Neither calculated nor measured, every value below is a machine-learned model's estimate of what the named method would find. Some random noise has been added.

The estimated DFT-r2SCAN result for the segregation energy (energy change on moving the dopant from inside the semiconductor to its most stable interface site) of Cu at an interstitial site at the buried interface of Ni-covered Si (100) (remark: an idealized interface) is about -2.03 eV.
When the Cr adatom adjacent to Au on the Te sublattice in 1L MoTe$_2$ is treated with estimated DFT-HSE06, the pair dissociation energy (energy needed to split the neutral pair into isolated neutral defects) is 1.6 eV.
For the Au$_\text{Ti}$–H$_\text{O}$ center in anatase TiO$_2$ (I4$_1$/amd), the E$_b$ (neutral pair from neutral constituents, positive if bound) at the estimated DFT-HSE06 level of theory is 2.5 eV.
Evaluating the binding energy (positive if bound) for neutral pair from neutral constituents for the (Fe_Mo + W_i) complex in 2H-MoS2 (P6_3/mmc) with estimated DFT-HSE06 gives 2.40 eV.
With the estimated DFT-r2SCAN functional, the minimum segregation energy (interface minus semiconductor interior, at the most favourable site) for the Mn interstitial at the interface of Si$_3$Ge (001) with an overlayer of a-Al$_2$O$_3$ (remark: an idealized interface; a learned potential made the glass) works out to 0.1 eV.
The estimated DFT-HSE06 data give the pair binding energy (neutral defects, positive = bound) for a C interstitial defect paired with B-site vanadium in zincblende BN as 3.38 eV.
Method: estimated DFT-r2SCAN; property: separation energy per unit area (after relaxation, impurity kept on the side that minimizes the energy); structure: the Rh (111)/MgO (110) interface after the addition of 3.2 H atoms per square nanometre (remark: not checked against measurements); value: 1.6 J m⁻².
For reference, the estimated DFT-r2SCAN segregation energy (best interface site versus semiconductor bulk, negative values favour pile-up) for TaPt$_2$ (relaxed from COD 1523693) on Si (100) with one Nb atom in an interstitial position at the interface (remark: an idealized interface) is -1.69 eV.
For the binding energy (positive if they attract) (between neutral defects) for the complex formed by an interstitial Cr atom and an interstitial vanadium atom in Si-I, the estimated DFT-HSE06 value is 1.3 eV.
Estimated segregation energy (dopant energy at the best interface site minus that inside the semiconductor) for Ge occupying one Si site at the plane of contact between Mg and Si (111) (remark: an idealized interface) (estimated DFT-r2SCAN): about -0.2 eV.
